ML-HSE06 predicts that Mg7Fe2O9 (C2) has an optical birefringence of 0.021. ML-r2SCAN and HSE06 gives RbInO2 (R-3m) an optical birefringence of 0.137.